ML-r2SCAN+rVV10 with HSE06 band edges gives a beryllium dopant on an aluminum site in hexagonal aluminium antimonide in P6_3mc (remark: further charges may be stable) a (0/1-) acceptor level above the valence band of 0.03 eV. ML-r2SCAN+rVV10 with HSE06 band edges gives a nitrogen dopant on a tellurium site in cubic Ca3HgTe4 in P-43m (remark: further charges may be stable) a (0/1-) acceptor level above the valence band of 0.66 eV. ML-r2SCAN with HSE06 band edges predicts that a vacant potassium site in orthorhombic KBeAsO4 in Pna2_1 (remark: further charges may be stable) has a (0/1-) acceptor level above the valence band of 1.55 eV. ML-r2SCAN+rVV10 with HSE06 band edges predicts that a magnesium dopant on a lutetium site in monoclinic lutetium sesquiselenide in Cm (remark: further charges may be stable) has a (0/1-) acceptor level above the valence band of 0.10 eV. ML-HSE06 hybrid DFT predicts that In on S's site in SrLaInS4 in Pmc21 (remark: further charges may be stable) has a (0/1-) acceptor level above the valence band of 2.16 eV. ML-HSE06 hybrid DFT predicts that a vacant lutetium site in orthorhombic LuAl3O6 in Pna2_1 (remark: further charges may be stable) has a (0/1-) acceptor level above the valence band of 1.26 eV. ML-DD-RSH-CAM predicts that a vacant selenium site in tetragonal Pb4SeS6 in P42_12 (remark: further charges may be stable) has a (0/1-) acceptor level above the valence band of 1.02 eV. ML-HSE06 hybrid DFT gives a carbon dopant on an arsenic site in monoclinic diarsenic triselenide in P2_1/c (remark: further charges may be stable) a (0/1-) acceptor level above the valence band of 0.73 eV.